Surrogate-model predictions

Formula; Symmetry; System; Method; Result
InGaZnO4 (indium gallium zinc oxide); P2/m; magnesium on the gallium site neighboring titanium on the gallium site (Mg_{Ga}–Ti_{Ga}), an ordered alloy; estimated HSE06; binding energy (positive if they attract) (Mg_Ga(-1) + Ti_Ga(+1) → Mg_Ga–Ti_Ga(0)) 0.5 eV
diamond-cubic Ge; Fd-3m; N on Ge's site next to interstitial Li; ML-predicted HSE06; binding energy (positive if they attract) (Fermi level at the valence band's top) 0.3 eV
alpha-quartz silicon(IV) oxide; P3221; aluminum on the silicon site neighboring the beryllium interstitial (Al_{Si}–Be_{i}); ML-HSE06; binding energy (positive if they attract) (between neutral defects) 4.41 eV
cubic diamond (carbon); -; substitutional boron neighboring substitutional hafnium (B_{C}–Hf_{C}); ML-estimated HSE06; binding energy (positive if they attract) (between neutral defects) 1.99 eV
HfZrO4; Pc; Al on Zr's site next to Na on Zr's site, an ordered alloy; ML-estimated HSE06; binding energy (positive if they attract) (between neutral defects) 1.39 eV
Cu2O; Pn-3m; Fe on Cu's site next to a vacancy of Cu; surrogate HSE06; binding energy (positive if they attract) (between neutral defects) 1.68 eV
monoclinic hafnium(IV) oxide; P21/c; lutetium on the hafnium site neighboring the nitrogen interstitial (Lu_{Hf}–N_{i}); estimated HSE06; binding energy (positive if they attract) (Lu_Hf(-1) + N_i(0) → Lu_Hf–N_i(-1)) 0.23 eV
alpha-aluminum(III) oxide; R-3c; magnesium on the aluminum site neighboring the nickel interstitial (Mg_{Al}–Ni_{i}); surrogate HSE06; binding energy (positive if they attract) (Mg_Al(-1) + Ni_i(+2) → Mg_Al–Ni_i(+1)) 1.18 eV